Machine-learning estimates, not calculations

With ML-predicted HSE06, we obtain for the niobium–silicon complex (Nb_Hf–Si_O) in m-hafnium oxide a binding energy (positive if they attract) (Nb_Hf(+1) + Si_O(-2) → Nb_Hf–Si_O(-1)) of 1.76 eV.